Neural-network predictions (not calculations):

According to ML-G0W0 with spin-orbit coupling, H6GaN3 (C2/m) has an estimated band-gap energy of 6.1 eV. At the ML model of an optimally tuned hybrid with spin-orbit coupling level, Ca₂Y₂MgTi₃O₁₂ (P1, triclinic) shows an estimated band-gap energy of 4.7 eV. According to ML-DD-r²SCANH with spin-orbit coupling, CuAl(SO₄)₂ (C2/m, monoclinic) has an estimated band-gap energy of 7.1 eV. At the ML-DFT-HSE06 level, CsErSiS4 (P212121) (remark: 4f levels left out) shows an estimated band-gap energy of 4.0 eV.